Estimates, from a fitted model

# ML-estimated forbidden gap [eV]
BaAg2Pb0.8Sr0.2Se4: 1.1
Fe3S4Cl: 1.0
Sr6Zn4B2O13: 4.0
Na0.9In0.94Sn0.06Se2: 2.6
La3AsS4.95Se0.05Br2: 2.8
Te0.76CdSe0.24: 1.4
Cs0.05Li0.95F: 12.3
Ag6PS4.25O0.75Br: 1.9
KB5PbO8.82I0.18: 3.4
CsNdGeSe4: 2.3
BaCa3RuO6: 1.2
Ni0.9C2.1O4: 3.8
La2SiF2: 0.69
Cu0.5985Ag0.0665Ga0.635Ge0.36S2: 2.4
Cd3(SeI)2 (Imma): 2.3
ZnSb2SO7: 4.1